A fitted model's guesses (not calculations).

[ML-r2SCAN+rVV10] 1L-MoSi2N4 contacted by Rh (110): unrelaxed separation energy per unit area = 0.82 J m⁻²
[ML-r2SCAN+rVV10 with HSE06 band edges] 1L-BiOI contacted by Cd (10-10) (remark: this method failed a lab check): Schottky barrier height for electrons = -0.42 eV
[ML-r2SCAN meta-GGA] Hf2Ni2GaBi [I-42d], calculated at 300 K: lattice thermal conductivity κ_l in the absence of isotopic disorder = 9.7 W m⁻¹ K⁻¹
[ML-r2SCAN, quasi-harmonic to first order] SrNi2 [P-3m1]: r2SCAN-calculated average linear thermal expansivity at room temperature = 13.8 ppm/K
[ML-r2SCAN+rVV10 with HSE06 band edges] hexagonal WS2 (0001) contacted by trigonal Sc2C (0001) (remark: this method failed a lab check): Schottky barrier height for electrons = 0.59 eV
[ML-r2SCAN with HSE06's shift] a-Al0.58Sc0.42O1.5 (remark: a learned potential made the glass; this method failed a lab check): predicted band gap energy by the Tauc method = 5.78 eV
[ML-r2SCAN with HSE06 band edges] NbAu2/GaSb (100) interface (remark: this method failed a lab check): Schottky barrier height for electrons = 0.41 eV
[ML-HSE06 hybrid DFT] TlSmO2 [R-3m], (10-14) slab, from the bulk band edges (remark: 4f levels left out): E_vac − E_VBM = 4.55 eV
[ML-DFT-LDA] La5In2Ga7As7W7 [Cmmm], (010) surface: work function Φ = 3.94 eV
[ML-r2SCAN meta-GGA] Ag2ScGaTe2S2 [P21/c]: shear modulus = 12.9 GPa
[ML-GGA-PBEsol] Cs3As6N11 [P4_132]: bulk modulus B = 57 GPa
[ML-r2SCAN meta-GGA] Mg4TiRh5 [P-62m]: predicted E_gap = 0.00 eV
[ML-r2SCAN meta-GGA] Zr3AlC4 [Cmmm], (100) slab: NH3 adsorption energy using the regularized-restored SCAN (r²SCAN) functional = -1.09 eV
[ML-r2SCAN+rVV10 with HSE06 band edges] Al (001)/KBr (110): Schottky barrier height for electrons = 2.43 eV
[ML-r2SCAN with HSE06 band edges] AgHg2GaS4 [I-42m], point defect Ni_Hg (remark: further charges may be stable): (0/1-) CTL above the VBM = 1.33 eV
[ML-HSE06 hybrid DFT] Ac8Zr3Te3O24 [P-1]: predicted E_gap = 3.90 eV